Machine-learning estimates, not calculations

Formula & Space group & System & Theory & Remark & Result \\
\hline
α-Al2O3 & - & Be_Al-Hf_Al complex & estimated HSE06 & - & energy lowering upon pairing, Be_Al(-1) + Hf_Al(0) → Be_Al–Hf_Al(-1) 0.4 eV \\
cubic GaAs & - & O substituting for As next to substitutional Y on the Ga sublattice & ML-estimated HSE06 & - & binding energy (positive if they attract) (Fermi level at mid-gap) 0.97 eV \\
wurtzite GaN & - & C substituting for N and a single Y atom replacing Ga side by side & ML-estimated HSE06 & - & binding energy (positive if they attract) (between neutral defects) 0.18 eV \\
polar orthorhombic HfO2 & - & Nb substituting for Hf in the first coordination shell of Sc at a site normally held by Hf & ML-estimated HSE06 & shallow levels aren't counted & -2/-3 level, VBM-referenced 5.73 eV \\
silicon & - & nearest-neighbour pair of the Li_i defect and substitutional As on the Si site & ML-estimated HSE06 & shallow levels aren't counted & position of the +2/0 level above the VBM 0.89 eV \\
β-Si3N4 & - & Fe on the Si sublattice and one Y atom in place of a host Si atom side by side & ML-HSE06 & shallow levels aren't counted & transition level above valence band (-2/-3) 4.51 eV \\
α-quartz SiO2 & - & Hf on the Si sublattice with As substituting for Si as its nearest neighbour & ML-estimated HSE06 & - & binding energy when E_F lies at mid-gap 0.26 eV \\
SiC & P63mc & N_Si bound to a nearest-neighbour Si vacancy in charge state -3, 4H & ML-r2SCAN & - & migration energy 4.2 eV \\
ZrO2 & P42/nmc & migration of interstitial Ge, tetragonal, charge +2 & estimated HSE06 & - & activation energy for migration 1.79 eV \\
bulk hexagonal BN & - & Be on B's site next to Zn on B's site & ML-estimated HSE06 & shallow levels aren't counted & distance of the 0/-1 level below the conduction band 4.22 eV \\
wurtzite AlN & - & nearest-neighbor pair of an O atom at an interstitial site and a Na atom occupying an Al site & surrogate HSE06 & shallow levels aren't counted & transition level above valence band (+1/0) 0.56 eV \\
rutile GeO2 & - & complex of a K atom occupying a Ge site and Sn replacing a Ge atom & ML-predicted HSE06 & - & binding energy evaluated at the conduction band's bottom -0.08 eV \\
zinc-blende ZnS & F-43m & Ge substituting for Zn as a nearest neighbour of the Zn vacancy & ML-predicted HSE06 & shallow levels aren't counted & transition level above valence band (0/-2) 2.59 eV \\
cubic Y2O3 & - & S_O-Si_Y pair & ML-HSE06 & - & binding energy associated with S_O(0) + Si_Y(-1) → S_O–Si_Y(-1) 1.24 eV \\
2H-WSe2 & P63/mmc & Ag_W-P_Se pair & ML-estimated HSE06 & - & binding energy of the pair in charge state -2 -0.02 eV \\
bixbyite In2O3 & Ia-3 & Ti_In-Li_i complex & estimated HSE06 & - & energy released by the reaction Ti_In(+1) + Li_i(+1) → Ti_In–Li_i(+2) -0.24 eV \\
β-Ga2O3 & - & substitutional Si on the O site and the Mo-on-Ga substitution side by side & estimated HSE06 & shallow levels aren't counted & location of ε(+6/+5) above the valence band edge 1.21 eV \\
germanium & - & nearest-neighbour pair of one F atom in place of a host Ge atom and the N-on-Ge substitution & ML-predicted HSE06 & - & charge-conserving binding energy for F_Ge(+1) + N_Ge(+1) → F_Ge–N_Ge(+2) 2.58 eV \\
2H-MoS2 & P63/mmc & single Se atom replacing S and an interstitial Fe atom side by side & estimated HSE06 & - & binding energy (positive if they attract) (Se_S(0) + Fe_i(+2) → Se_S–Fe_i(+2)) -0.03 eV \\
ZrSiO4 & I41/amd & nearest-neighbor pair of interstitial Mn and Al replacing a Zr atom & ML-estimated HSE06 & - & pair binding energy (Al_Zr(-1) + Mn_i(0) → Al_Zr–Mn_i(-1)) 0.55 eV \\
Ag & Fm-3m & Se_Ag + V_Ag complex, fcc & surrogate r2SCAN & - & migration barrier 0.54 eV \\
InGaZnO4 & P2/m & Ca_In-Sc_Zn pair, an ordered alloy & surrogate HSE06 & - & binding energy when E_F lies at mid-gap 0.38 eV \\
TiO2 & I41/amd & mobile interstitial F [+1], anatase & estimated r2SCAN & - & kinetic barrier to long-range diffusion 1.55 eV \\